Machine-learning estimates, not calculations

zinc-blende GaAs (F-43m), Ba_Ga-Se_As complex by ML-predicted HSE06 -> fixed-charge binding energy for Ba_Ga(-1) + Se_As(+1) → Ba_Ga–Se_As(0) 0.71 eV
m-HfO2, complex of a Lu_Hf substitution and molybdenum replacing a hafnium atom by ML-predicted HSE06 -> binding energy (positive if they attract) (Lu_Hf(-1) + Mo_Hf(+1) → Lu_Hf–Mo_Hf(0)) 0.3 eV